# Learned estimates of DFT results for materials that may not exist

Formula; Symmetry; Case; Method; Remark; Result
Cu5Mn5Mg2; P6_3/mcm, No. 193; -; ML-r²SCAN; -; bulk modulus B 91 GPa
LaSc2In5Ag5; P1; -; ML-r²SCAN; -; plasma frequency ω_p 3.2 eV
KMn5Cl12; I-4m2; -; ML-HSE06; -; estimated VBM–CBM gap 0.0 eV
amorphous SiO2/HfO2 with a mixed-oxide dipole layer (50% Ac, 50% Sr); -; -; ML-r²SCAN; "a learned potential made the glass; this method failed a lab check; the HfO2 is largely crystalline"; ΔV_T -0.92 V
Rb2GeAlO4; P-3m1; -; ML-r2SCAN+rVV10; -; G-modulus 36 GPa
InAuS2; P6_3/mmc, No. 194; -; ML-HSE06; -; formation energy per atom -0.5 eV/atom
IrCoAs; Fm-3m, No. 225; (111) facet; ML-RPBE; -; E_ads(H) from RPBE -0.3 eV
Ca3AsI3; I4_132, No. 214; -; ML-r2SCAN+rVV10; -; estimated VBM–CBM gap 2.3 eV
Sc5Si3 contact on Si (110), with Ge segregated at the interface; -; -; ML-r²SCAN; -; interfacial energy γ 0.6 J/m^2
SrZrO3/AgTa0.5Nb0.5O3 heterojunction (substrate: KTa0.25Sb0.75O3(001)); -; -; an ML model of a dielectric-dependent hybrid with spin–orbit coupling; this method failed a lab check; valence band offset of SrZrO3 with respect to AgTa0.5Nb0.5O3 -1.1 eV
B3ScO6; Ibca; -; ML-HSE06; -; estimated VBM–CBM gap 6.2 eV
glassy Si0.87P0.13O2.065; -; -; ML-r²SCAN; a learned potential made the glass; dielectric constant κ (static) 3.9